Estimated by a model fitted to DFT

compound, space group, system, functional, remark, result
α-Al2O3, R-3c, Be on Al's site next to P on Al's site, estimated HSE06, -, binding energy (positive if bound) for (Be_Al–P_Al)^{+3} from Be_Al^{+1} + P_Al^{+2} -0.15 eV
wurtzite gallium(III) nitride, No. 186, complex of interstitial Ga and the F interstitial, ML-predicted HSE06, shallow levels aren't counted, ε(+2/0) − Ev 2.57 eV
monoclinic HfO2, P21/c, Cd on Hf's site next to Zr on Hf's site, ML-estimated HSE06, -, binding energy (positive if bound) for (Cd_Hf–Zr_Hf)^{0} from Cd_Hf^{0} + Zr_Hf^{0} 0.07 eV
beta-Si3N4, P63/m, I on N's site next to P on Si's site, ML-HSE06, shallow levels aren't counted, ε(+1/-1) − Ev 3.72 eV
zinc-blende GaAs, F-43m, Al on Ga's site next to Si on Ga's site, ML-HSE06, -, binding energy (positive if bound) for EF at midgap -0.02 eV
β-carborundum, -, complex of the Co interstitial and a C monovacancy, ML-predicted HSE06, -, binding energy (positive if bound) for (V_C–Co_i)^{+1} from V_C^{0} + Co_i^{+1} 1.76 eV
diamond cubic elemental silicon, -, complex of a substitutional Zn atom and a substitutional Sb atom, estimated HSE06, -, binding energy (positive if bound) for EF at the CBM 1.2 eV
ordered ferroelectric Hf0.5Zr0.5O2, -, "Ca_i migration, +2 charge state", ML-predicted r2SCAN, -, migration barrier 2.01 eV
alpha-quartz germanium oxide, -, complex of the N interstitial and a Nb atom occupying a Ge lattice site, ML-predicted HSE06, -, binding energy (positive if bound) for neutral pair from neutral constituents 2.97 eV
diamond-cubic germanium, -, "Nb_i migration, -1 charge state", surrogate r2SCAN, -, migration barrier 1.38 eV
wurtzite aluminium nitride, No. 186, complex of a Te atom occupying a N lattice site and a P atom occupying an Al lattice site, ML-predicted HSE06, shallow levels aren't counted, ε(+1/-1) − Ev 4.27 eV
monoclinic zirconium oxide, -, "Cd_i migration, neutral", surrogate r2SCAN, -, migration barrier 2.1 eV
SnO, P4/nmm, "In migration by the interstitial mechanism, tetragonal, charge +1", surrogate r2SCAN, -, migration barrier 0.81 eV